HfSiC (P4/nmm); ML-PBEsol; predicted bandgap energy: 0.00 eV
trirutile ZnSb2O6, zinc-site iron; ML-r2SCAN with HSE06 band edges (remark: further charges may be stable); acceptor ionization energy (0/−1): 3.53 eV